Estimates, from a fitted model

For each compound: ML-estimated band gap [electronvolts]; ML-estimated Debye characteristic temperature [K]; ML-estimated Young's modulus [gigapascals]
Cs2AgBi0.65Sb0.35Br6, 2.15 138 23.2
calcium strontium aluminum nitride (CaSr2AlN3), 2.45 398 110
Na1.93Zn0.931Sn1.03Hg0.049Se4, 2.08 185 29.8
potassium cesium europium hydride (K0.94Cs0.06EuH3), 2.03 265 37.5
Na1.96Li0.04HfSi2O7, 6.46 485 110
In0.65B0.35N, 2.05 490 205
magnesium aluminum gallium sulfide (MgAl1.8Ga0.2S4), 4.06 432 93
Sn0.22Ge0.78Se, 0.99 206 40.7